Surrogate-model predictions

crystal	method	remark	ideal work of separation [J m⁻²]
pyrite-type PdSb2(110) on a CsCl-type TmTl(110) substrate	ML-estimated r2SCAN+rVV10	-	2.25
Cmcm BaPd(010) on Fd-3m YIr2(111)	ML-estimated r2SCAN+rVV10	-	2.1
orthorhombic Rh2S3(100) on a cubic BaF2(110) substrate	ML-estimated r2SCAN+rVV10	-	0.45
cubic InAs(111)A on a rhombohedral Bi4Te3(10-14) substrate	ML-estimated r2SCAN+rVV10	-	0.95
γ′-Cu3Al(021) on a hexagonal Tc(10-11) substrate	ML-estimated r2SCAN+rVV10	-	4.19
Os(0001)/baddeleyite-type HfO2(−111) interface	ML-estimated r2SCAN+rVV10	this method failed a lab check: a work of adhesion's change between two substrates	1.51
marcasite-type CuSe2(010) on a hexagonal Zr(10-11) substrate	ML-estimated r2SCAN+rVV10	-	4.15
tetragonal TiH2(101) on a rhombohedral CuRhO2(10-14) substrate	ML-estimated r2SCAN+rVV10	this method failed a lab check: work of separation	2.94
Mo(110) on BaF2(111) (fluorite structure)	ML-estimated r2SCAN+rVV10	this method failed a lab check: a work of adhesion's change between two substrates	0.67
α-Ge3N4(10-10) on a tetragonal LaCuOS(001) substrate	ML-estimated r2SCAN+rVV10	-	2.12
cubic TbHg(110) on a monoclinic Ni3Sn4(001) substrate	ML-estimated r2SCAN+rVV10	-	2.13
tetragonal SnO2(100) on an orthorhombic LiC(101) substrate	ML-estimated r2SCAN+rVV10	-	0.87
rhombohedral NaNO3(10-11) on a trigonal AlPO4(10-10) substrate	ML-estimated r2SCAN+rVV10	-	0.87
cubic CoAl(100) on a tetragonal PrOCl(001) substrate	ML-estimated r2SCAN+rVV10	this method failed a lab check: work of separation	1.22
cubic LaRu2(111) on a fcc Cu(111) substrate	ML-estimated r2SCAN+rVV10	-	2.54
hexagonal WC(10-11) on a cubic CoSi2(110) substrate	ML-estimated r2SCAN+rVV10	-	4.12